Predictions of a model fitted to DFT for known or invented materials

Within ML-r2SCAN+rVV10 with HSE06 band edges, the tetragonal ZrH2(101)/cubic BaO(100) contact (remark: this method failed a lab check) is found to have an electron injection barrier of 0.04 eV. the tetragonal Ta2Ni(110)/orthorhombic BaSiO3(001) contact was studied in ML-r2SCAN+rVV10 with HSE06 band edges (remark: this method failed a lab check), where its electron injection barrier equals 0.96 eV.